Machine-learning estimates, not calculations

Hf occupying one O site in the first coordination shell of the Y_Hf substitutional defect in monoclinic HfO2 (P21/c) was studied in estimated HSE06, where its binding energy (positive if they attract) (between neutral defects) equals 4.06 eV.

Within ML-HSE06, a complex of a single S atom replacing C and the Cu_C substitutional defect at nearest-neighbour separation in 4H-SiC is found to have a binding energy (positive if they attract) (between neutral defects) of 3.85 eV.

An extra Co atom between lattice sites and Ca on the Ga sublattice side by side in beta-Ga2O3 was studied in estimated HSE06, where its stabilization energy of the pair in Ca_Ga(-1) + Co_i(+2) → Ca_Ga–Co_i(+1) equals 0.99 eV.

Within estimated HSE06, Ba on Zr's site next to a vacancy of Hf in Hf0.5Zr0.5O2 in hafnia's polar orthorhombic form, with Hf and Zr in alternate (001) planes is found to have a reaction energy gain for Ba_Zr(-2) + v_Hf(-2) → Ba_Zr–v_Hf(-4) of 1.16 eV.

Within ML-predicted HSE06, Cu on Si's site next to In on Si's site in diamond cubic Si (Fd-3m) is found to have a pair binding energy (Cu_Si(+1) + In_Si(0) → Cu_Si–In_Si(+1)) of 1.49 eV.

Within ML-HSE06, a complex of the P-on-In substitution and one H atom in an interstitial position at nearest-neighbour separation in bixbyite In2O3 is found to have a binding energy of the complex formed via P_In(0) + H_i(+1) → P_In–H_i(+1) of 1.13 eV.